Machine-learning estimates for materials that may not exist.

When SrMoF5 in C2/c is calculated with ML-r2SCAN+U, the hydrostatic bulk modulus is 66 GPa.
We ran ML-r2SCAN+rVV10 shifted to the HSE06 gap on Ca3Y2SiS4 in C2 and found that its predicted onset above band gap is 0.253 eV.
When Ti9Al4GaC10 in C2 is calculated with ML-r²SCAN, the formation energy with spin-orbit coupling is -0.73 eV/atom.
We ran ML-r²SCAN on Ta3Ti4Mn16Au9 intermetallic in P4/mmm and found that its rms Fermi velocity is 2.98 ×10⁵ m/s.